Surrogate-model predictions

crystal & case & theory & remark & result \\
\hline
antiferrodistortive SrTiO3 & N_i defect as a nearest neighbour of a vacancy left by a missing O atom & estimated HSE06 & shallow levels aren't counted & transition level below conduction band (+5/+4) 2.55 eV \\
zinc-blende BN & Ag on B's site next to Sn on B's site & ML-predicted HSE06 & shallow levels aren't counted & transition level below conduction band (0/-1) 3.64 eV \\